# Estimates from a network trained on simulations for real and hypothetical materials (not calculations)

tetragonal CuAl2PN4(102) (space group #121) / ML-r2SCAN+rVV10 / surface energy 2.56 J/m2
a-SiO2-B2O3-TiO2-Al2O3 (molar ratio 74.4:8.3:14.4:2.8) / ML-DFT (r2SCAN) (remark: a learned potential made the glass) / static dielectric constant 4.58
monoclinic Hf2ON2 (space group #5) / ML-DFT (r2SCAN) / static permittivity 21.8
a-SiO2/(Ra,Tm)Ox/a-HfO2 (interlayer with Ra:Tm = 50:50 and 3.6×10¹⁴ cations cm⁻²) / ML-DFT (r2SCAN) (remark: a learned potential made the glass; this method failed a lab check; the HfO2 is largely crystalline) / threshold shift -0.699 V
monoclinic Ba2Mg2CuAs3 (space group #11) / ML-hybrid DFT (HSE06) / estimated band gap 1.04 eV
a-InO0.67N0.55 / ML-r2SCAN+rVV10 (remark: a learned potential made the glass) / formation energy -0.94 eV/atom
monoclinic Cr9Cu3Pt4O12 (space group #11) / ML-r2SCAN+U / estimated band gap 0.00 eV
triclinic Rb4Fe2Se5 (space group #2) / ML-r2SCAN+rVV10 and HSE06 / electronic permittivity 4.39
tetragonal Hf4In5N (space group #83) / ML-DFT (r2SCAN) / plasma frequency 3.43 eV
amorphous Co62Fe25B13 alloy / ML-DFT (r2SCAN) (remark: a learned potential made the glass) / density 8.23 g/cm³
hexagonal zinc monosulfide (ZnS) (space group #186), substitutional F impurity at the S site (F_{S}), at the chemical potential limit most favorable to the defect / ML-r2SCAN with HSE06 band edges (remark: further charges may be stable) / formation energy with Fermi level in mid gap 1.01 eV
orthorhombic dipotassium sulfate (K2SO4) (space group #63) / ML-hybrid DFT (HSE06) / electronic permittivity 2.21
trigonal Zr2SnO6 (space group #164), substitutional F impurity at the O site (F_{O}) / ML-hybrid DFT (HSE06) (remark: further charges may be stable) / transition level above valence band (+1/0) 4.17 eV
LaAlO3/LaLu0.75Al0.25O3 heterojunction on AgTaO3(001) / an ML model of a dielectric-dependent hybrid with spin–orbit coupling (remark: this method failed a lab check) / electron barrier from the first layer into the second 1.38 eV
In0.3125Ga0.6875N/In0.25Al0.75N on GaN(0001) / ML-HSE06 with spin–orbit coupling (remark: this method failed a lab check) / electron barrier from the first layer into the second 0.92 eV
monoclinic Cs5KI6 (space group #12) / ML-r2SCAN+rVV10 / hole mass 3.3 m_e